Output of a DFT surrogate.

ML-HSE06 + SOC run on junction between ZnS0.5625Te0.4375 and In0.625Al0.375As grown on GaAs(110) (remark: this method failed a lab check) finished: Ec(In0.625Al0.375As) - Ec(ZnS0.5625Te0.4375) = -0.46 eV
ML-r²SCAN with HSE06 band edges run on SrVO3 on top of 4H-SiC(0001) (remark: this method failed a lab check) finished: electron Schottky barrier = 1.33 eV
ML-r²SCAN+rVV10 with HSE06 band edges run on Al(110)/monolayer SnO junction (remark: this method failed a lab check) finished: electron Schottky barrier = 1.63 eV
ML-r²SCAN+rVV10 run on HfBi2S5 (space group Cmcm, #63) finished: hole effective mass = 0.64 mₑ
ML-HSE06 + SOC run on junction between ZnS0.1875Se0.4375Te0.375 and In0.875Al0.125P grown on GaAs0.875Sb0.125(001) (remark: this method failed a lab check) finished: Ev(ZnS0.1875Se0.4375Te0.375) - Ev(In0.875Al0.125P) = 0.09 eV
ML-r²SCAN with HSE06's shift run on amorphous Si45Al33In22 oxide (remark: a learned potential made the glass; this method failed a lab check) finished: predicted Eg (Tauc) = 4.37 eV
ML-r2SCAN meta-GGA run on Y6MnNi3Sb4Pd (space group R3m) (remark: without LO-TO splitting) finished: highest Γ-point phonon frequency = 211 1/cm
ML-DD-RSH-CAM run on ordered ZnS0.75Se0.25 (space group P-43m, #215), selenium-on-zinc antisite defect (SeZn) (remark: further charges may be stable) finished: (1+/0) donor level above the valence band = 1.06 eV
ML-r²SCAN+rVV10 run on NiCa3Sb3 (space group Pnma, #62) finished: formation enthalpy = -0.93 eV/atom
ML-HSE06 + SOC run on junction between GaSb and In0.375Al0.625As grown on AlSb(001) (remark: this method failed a lab check) finished: Ev(GaSb) - Ev(In0.375Al0.625As) = 0.66 eV
ML-r2SCAN meta-GGA run on Pt8Au (space group R32, #155), neutral vacancy on the platinum sublattice (VPt), Pt-rich finished: formation energy E_f = 0.45 eV
ML-r²SCAN+rVV10 run on GaLiS2 (space group P-4m2, #115), temp. 300 K finished: phonon thermal conductivity of the isotopically pure crystal = 25.3 W/m·K
an ML model of a dielectric-dependent hybrid + SOC run on junction between Ca0.5Pb0.5SnO3 and K0.5Ag0.5TaO3 grown on KTa0.5Sb0.5O3(001) (remark: this method failed a lab check) finished: Ec(K0.5Ag0.5TaO3) - Ec(Ca0.5Pb0.5SnO3) = -0.38 eV
ML-r²SCAN+rVV10 run on bilayer MnBi2Te4 (remark: this method failed a lab check) finished: separation energy per unit area = 0.301 J/m^2
ML-r²SCAN+rVV10 run on CaY2Po4 (space group Cmcm) finished: predicted band-gap energy = 0.58 eV
ML-r2SCAN meta-GGA run on bcc Nb, dilute Ba solute finished: solution energy E_sol (elemental solute reference) = 4.03 eV